Learned estimates of DFT results for real and hypothetical materials (not simulated directly):

Cd3Sn on amorphous ZrO2 by ML-r2SCAN meta-GGA (remark: a learned potential made the glass) -> unrelaxed work of separation 0.5 J/m²
CaPuO3 [Im-3m] by ML-r2SCAN meta-GGA -> hole mass 2.3 m_e